Estimated by a model fitted to DFT

cuprite (Cu2O), Na on the Cu site paired with substitutional P on the Cu sublattice by estimated HSE06 -> binding energy (Fermi level at the valence band's top) 0.33 eV
hafnon, HfSiO4, sodium in place of one silicon atom beside copper in place of one hafnium atom by surrogate HSE06 -> pair binding energy (Cu_Hf(0) + Na_Si(+1) → Cu_Hf–Na_Si(+1)) 2.22 eV
germanium, Ag occupying one Ge site immediately neighbouring a single Li interstitial by surrogate HSE06 -> binding energy (positive if they attract) (Ag_Ge(-2) + Li_i(+1) → Ag_Ge–Li_i(-1)) 0.81 eV
Si-I, nearest-neighbor pair of a C interstitial and Mg substituting for Si by ML-estimated HSE06 -> complex binding energy for total charge +1 2.03 eV
β-Si3N4 [P63/m], one O atom in place of a host N atom and substitutional Al on the Si site side by side by ML-estimated HSE06 -> complex binding energy with E_F at the conduction band's bottom -1.57 eV
4H-SiC, Ga_Si-Sb_Si complex by ML-HSE06 -> binding energy for E_F pinned at the conduction band's bottom 0.42 eV
bromellite (BeO), lanthanum replacing a beryllium atom paired with interstitial potassium by estimated HSE06 -> complex binding energy for total charge -2 1.17 eV
monoclinic ZrO2, B on Zr's site next to interstitial H by estimated HSE06 -> binding energy (attraction positive) for B_Zr(0) + H_i(+1) → B_Zr–H_i(+1) 0.97 eV
beta-Ga2O3 [C2/m], Re occupying one Ga site directly beside one Ga atom in an interstitial position by estimated HSE06 -> defect-pair binding energy for Re_Ga(+2) + Ga_i(+3) → Re_Ga–Ga_i(+5) -1.67 eV
rhombohedral LaAlO3, B on Al's site next to interstitial Li by ML-estimated HSE06 -> binding energy for E_F pinned at the valence band's top 0.21 eV
HfO2 [Pca21], complex of S substituting for O and interstitial Cu by estimated HSE06 -> energy lowering upon pairing, S_O(+2) + Cu_i(+2) → S_O–Cu_i(+4) -0.29 eV
HfZrO4 [Pc], Fe atom occupying a Zr site paired with an extra, interstitial C atom, an ordered alloy by ML-estimated HSE06 -> charge-neutral pair binding energy 3.72 eV